ML-HSE06+D3 gives Mg4Te3Se [P-4m2] a predicted VBM–CBM gap of 3.10 eV.